Values estimated by a neural network (not calculations):

With ML-r2SCAN + spin-orbit coupling, we obtain for Cs2Mo3As4O20 in C2/c a spin-splitting coefficient αVB of 0.0000 eV Å.
Calculations on Sr2InNbO6 in No. 14 with ML-r2SCAN + spin-orbit coupling yield a spin-splitting coefficient αVB of 0.0000 eV Å.
Calculations on Tl2AcInS4 in No. 10 with ML-r2SCAN + spin-orbit coupling yield a spin-splitting coefficient αVB of 0.0000 eV Å.
Calculations on Rb3Ir(AsO4)2 in No. 164 with ML-r2SCAN + spin-orbit coupling yield a spin-splitting coefficient αVB of 0.0000 eV Å.
Calculations on FrSnH3 in No. 31 with ML-r2SCAN + spin-orbit coupling yield a spin-splitting coefficient αVB of 0.1734 eV Å.
Calculations on C10H9NaF3N3O3S in No. 2 with ML-r2SCAN + spin-orbit coupling yield a spin-splitting coefficient αVB of 0.0000 eV Å.
With ML-r2SCAN + spin-orbit coupling, we obtain for SrBaCdAsP in No. 36 a spin-splitting coefficient αVB of 0.1978 eV Å.
With ML-r2SCAN + spin-orbit coupling, we obtain for C13H14O3Cr in R3 a spin-splitting coefficient αVB of 0.0884 eV Å.
With ML-r2SCAN + spin-orbit coupling, we obtain for SrZrF6 in No. 67 a spin-splitting coefficient αVB of 0.0000 eV Å.
With ML-r2SCAN + spin-orbit coupling, we obtain for Cs2NaLaBr6 in No. 225 a spin-splitting coefficient αVB of 0.0000 eV Å.
With ML-r2SCAN + spin-orbit coupling, we obtain for SrAgYTe3 in C2/m a spin-splitting coefficient αVB of 0.0000 eV Å.
With ML-r2SCAN + spin-orbit coupling, we obtain for Li(NH3)At in No. 4 a spin-splitting coefficient αVB of 0.1469 eV Å.
With ML-r2SCAN + spin-orbit coupling, we obtain for InCsCu2H4 in No. 23 a spin-splitting coefficient αVB of 0.1396 eV Å.
With ML-r2SCAN + spin-orbit coupling, we obtain for LuSc3Co4SeS3O24 in P-1 a spin-splitting coefficient αVB of 0.0000 eV Å.
Calculations on CsLiMgTe2 in I-4m2 with ML-r2SCAN + spin-orbit coupling yield a spin-splitting coefficient αVB of 0.1062 eV Å.
Calculations on ScPS4 in No. 2 with ML-r2SCAN + spin-orbit coupling yield a spin-splitting coefficient αVB of 0.0000 eV Å.